Machine-learning estimates, not calculations

1. YAlO3(110) grown on Si(111): ML-estimated r2SCAN+rVV10 work of separation 1.55 J/m²
2. TmTl(111) grown on K2O(110): ML-estimated r2SCAN+rVV10 (remark: this method failed a lab check: work of separation) work of separation 1.49 J/m²
3. Im-3m Na(100) on R-3m PdCoO2(01-15): ML-estimated r2SCAN+rVV10 work of separation 1.89 J/m²
4. Pm-3m LaMg(110) on R-3m KHoS2(10-14): ML-estimated r2SCAN+rVV10 (remark: this method failed a lab check: work of separation) work of separation 1.21 J/m²
5. LaGa2(10-12) grown on ScSi(111): ML-estimated r2SCAN+rVV10 work of separation 1.71 J/m²
6. SrHg(111) grown on YbPd(111): ML-estimated r2SCAN+rVV10 work of separation 1.81 J/m²
7. Pd(100) grown on MgCu2(100): ML-estimated r2SCAN+rVV10 work of separation 3.56 J/m²
8. CoGa(110) grown on NaBr(100): ML-estimated r2SCAN+rVV10 (remark: this method failed a lab check: work of separation) work of separation 0.34 J/m²
9. V(110) on V2C(111) (ζ-Fe2N structure): ML-estimated r2SCAN+rVV10 (remark: this method has passed no lab check, and failed one on pairs that react) work of separation 4.82 J/m²
10. RbI(100) grown on monoclinic HfZrO4(001) [ferroelectric hafnia (100)]: ML-estimated r2SCAN+rVV10 work of separation 0.46 J/m²
11. MoB2(10-14) grown on Te2O5(100): ML-estimated r2SCAN+rVV10 (remark: this method failed a lab check: work of separation) work of separation 2.72 J/m²
12. P63/mmc NiSb(10-11) on Pm-3m CsPbBr3(110): ML-estimated r2SCAN+rVV10 (remark: this method failed a lab check: work of separation) work of separation 0.68 J/m²
13. Pm-3n Mo3Si(100) on P4/mmm CoPt(100): ML-estimated r2SCAN+rVV10 work of separation 4.52 J/m²
14. Fm-3m ThSe(100) on Im-3m V(110): ML-estimated r2SCAN+rVV10 work of separation 2.44 J/m²
15. TiAl(110) grown on Cu3Al(021): ML-estimated r2SCAN+rVV10 work of separation 3.07 J/m²
16. Pd(001) on V2O5(001) (shcherbinaite structure): ML-estimated r2SCAN+rVV10 (remark: this method failed a lab check: a work of adhesion's change between two substrates) work of separation 0.98 J/m²
17. Ti3Ge(110) grown on Fe(110): ML-estimated r2SCAN+rVV10 work of separation 4.02 J/m²
18. Pm-3n V3Si(110) on Amm2 KNbO3(010): ML-estimated r2SCAN+rVV10 (remark: this method failed a lab check: work of separation) work of separation 2.26 J/m²
19. Cr3Si(111) grown on Zr2InN(0001): ML-estimated r2SCAN+rVV10 work of separation 4.79 J/m²
20. Fm-3m NdTe(100) on P63/mmc Ti2GaN(10-11): ML-estimated r2SCAN+rVV10 work of separation 1.49 J/m²
21. K2PtS2(011) grown on AgGaS2(101): ML-estimated r2SCAN+rVV10 work of separation 0.64 J/m²
22. cubic CdSe(100) grown on HfPdSn(100): ML-estimated r2SCAN+rVV10 work of separation 1.9 J/m²
23. Cs(110) grown on YB2(10-11): ML-estimated r2SCAN+rVV10 work of separation 0.68 J/m²
24. MgCu2(100) grown on bcc W(110): ML-estimated r2SCAN+rVV10 work of separation 3.61 J/m²
25. LaGa2(10-12) grown on IrO2(110): ML-estimated r2SCAN+rVV10 work of separation 3.49 J/m²
26. PtSi(101) grown on TlInTe2(100): ML-estimated r2SCAN+rVV10 (remark: this method failed a lab check: work of separation) work of separation 0.85 J/m²
27. TiB2(0001) grown on CaWO4(001): ML-estimated r2SCAN+rVV10 (remark: this method failed a lab check: work of separation) work of separation 2.56 J/m²
28. Hf3Si2(110) grown on Sr3GeO(100): ML-estimated r2SCAN+rVV10 (remark: this method failed a lab check: work of separation) work of separation 1.77 J/m²
29. Mg2Sn(111) grown on Rb2TeCl6(111): ML-estimated r2SCAN+rVV10 work of separation 0.65 J/m²
30. Pa(101) grown on AgCuS(001): ML-estimated r2SCAN+rVV10 (remark: this method failed a lab check: work of separation) work of separation 3.38 J/m²
31. FeAl3Si2(001) grown on LiBr(100): ML-estimated r2SCAN+rVV10 (remark: this method failed a lab check: work of separation) work of separation 0.37 J/m²
32. Ba2ZnSb2(010) grown on HfO2(010) (Pbca): ML-estimated r2SCAN+rVV10 work of separation 1.11 J/m²